Surrogate-model predictions

Co2AlSi2(01-11) (P-3m1)/BaSrTi2O6(100) (I4mm) [perovskite (110)] junction by estimated r2SCAN+rVV10 (remark: this method failed a lab check: work of separation) -> interfacial work of separation 1.34 J/m²